Estimates from a network trained on simulations (not simulated directly):

MgTiP2O8 (C2/m, #12), calculated at 300 K by ML-DFT-r2SCAN => isotopically pure lattice thermal conductivity 7.4 W/(m·K)
Ga3Sr3SbSi2O14 (P321, #150), calculated at 300 K by ML-DFT-r2SCAN => isotopically pure lattice thermal conductivity 1.85 W/(m·K)
SnHgSe3 (P2_1/m, #11) by ML-r2SCAN+rVV10 => average lattice thermal conductivity κ_L at room temperature without isotope scattering (Boltzmann transport equation, r2SCAN) 1.01 W/(m·K)
Ta2Ba5O9Cl2 (P6_3/mmc, #194), calculated at 300 K by ML-r2SCAN+U => isotopically pure lattice thermal conductivity 1.28 W/(m·K)
NbTiLaO6 (Pna2_1, #33) by ML-DFT-r2SCAN => average lattice thermal conductivity κ_L at room temperature without isotope scattering (Boltzmann transport equation, r2SCAN) 3.14 W/(m·K)
Cd5Hg5Te8Se2 (P21/c), temperature: 300 by ML-r2SCAN+rVV10 => average lattice thermal conductivity κ_L at room temperature without isotope scattering (Boltzmann transport equation, r2SCAN) 0.35 W/(m·K)
BaTe3 (P-421m) by ML-DFT-r2SCAN => average lattice thermal conductivity κ_L at room temperature without isotope scattering (Boltzmann transport equation, r2SCAN) 0.71 W/(m·K)
ScYSrO4 (P2_1/c, #14), calculated at 300 K by ML-DFT-r2SCAN => isotopically pure lattice thermal conductivity 4.6 W/(m·K)
Zr5Ca2Li2O13 (P-1, #2) by ML-DFT-r2SCAN => average lattice thermal conductivity κ_L at room temperature without isotope scattering (Boltzmann transport equation, r2SCAN) 3.5 W/(m·K)
Sr6PoS2I4Br2 (Cm, #8), calculated at 300 K by ML-r2SCAN+rVV10 => isotopically pure lattice thermal conductivity 0.83 W/(m·K)
Mg6GdNaSe8 (Immm, #71) by ML-DFT-r2SCAN => average lattice thermal conductivity κ_L at room temperature without isotope scattering (Boltzmann transport equation, r2SCAN) 3.05 W/(m·K)
HfMgLi2O4 (P-4m2, #115), calculated at 300 K by ML-DFT-r2SCAN => isotopically pure lattice thermal conductivity 6.6 W/(m·K)